A fitted model's guesses (not simulated directly).

Compound  Space group  Case  Method  Result
orthorhombic CaAgO₂  Cmce  V(Ca)×  ML-DFT-r2SCAN  change of the net moment by a vacancy 0.013 μB
cubic Cs₂NbCl₇  Fm-3m  -  ML-r2SCAN+rVV10  formation energy with spin-orbit coupling -2.01 eV/atom
monoclinic Mo₂Co₃Pt₃  Pm  -  ML-DFT-r2SCAN  colour CIELAB (L*) 84.1
cubic MgTi₇Al₉Ru₃  Pm-3n  -  ML-DFT-r2SCAN  vibrational free energy (200 K) 29.8 meV/atom
K3Cu2O4  Cmcm  -  ML-r2SCAN shifted to the HSE06 gap  refractive index at 589 nm (along c) 2.19
Hf2Cu3SnRhAu2  P4/mmm  -  ML-DFT-r2SCAN  interband ε2 (3 eV) 15.4
monoclinic Er₃ONSe₂  C2/m  V(N)×, under nitrogen-rich conditions  ML-DFT-r2SCAN  unrelaxed formation energy 4.77 eV
orthorhombic Ac₂HfO₅  Pnma  -  ML-DFT-r2SCAN  gap slope with pressure 24 meV/GPa
tetragonal Ba₂K₂CoF₁₂  I-4  -  ML-r2SCAN+U  distance to the next conduction band of its spin 0.07 eV
orthorhombic YCoB₄  Pbam  -  ML-DFT-r2SCAN  absorption of a small sphere in water (700 to 1350 nm) 6.02 μm²/μm³
cubic La₂Y₂Pt₃  I2₁3  -  ML-DFT-r2SCAN  interband ε2 (2 eV) 14.0
Ba2Co3IrSi4  P-4m2  -  ML-DFT-r2SCAN  reflectance (450 nm) 38.4 %
In0.75Al0.125Ga0.125As/In0.25Al0.75As0.875Sb0.125 on GaP(001)  -  -  ML-HSE06+SOC  predicted first layer's gap 0.63 eV
orthorhombic MoNiPt  Pmmn  -  ML-DFT-r2SCAN  width of hyperbolic range 0.000 eV
rhombohedral Nd₁₄Cu₂P₆Se₇  R-3m  -  ML-DFT-r2SCAN  states at Fermi level 0.415 per eV per atom
CdTe(110) [F-43m]/ScTaO₄(010) [P2/c] interface  -  -  ML-r2SCAN+rVV10  interface dipole 0.10 eV
Cs5CuO2Se  P4/mmm  (100) surface, from the bulk band edges  ML-r2SCAN+rVV10  electron affinity 0.66 eV
rhombohedral Ba₄IrO₆  R-3c  -  ML-r2SCAN shifted to the HSE06 gap  direct absorption at 589 nm 2.4 per μm
MgC2Sn  Fm-3m  -  ML-DFT-r2SCAN  interband ε2 (1.5 eV) 7.0
orthorhombic La₃Zr₂Mn  Cmmm  -  ML-DFT-r2SCAN  permittivity at 633 nm (ε1) -9.3
rhombohedral Al₅Sn₆Pd₂Rh₅  R3m  -  ML-DFT-r2SCAN  mean sound speed 2.66 km/s
X1 phase Y₂SiO₅  -  calculated at 300 K  ML-DFT-r2SCAN  lattice thermal conductivity 2.90 W/(m K)
monoclinic CaY₂Th₂Co₄Si₆  Cm  -  ML-DFT-r2SCAN  states at Fermi level 0.506 per eV per atom
rhombohedral LiAlSiO₄  R3  -  ML-r2SCAN shifted to the HSE06 gap  refractive index at 589 nm (across c) 1.55